Estimates, from a fitted model

Parameter used for MgHfN2 — ML-estimated indentation hardness: 17.2 GPa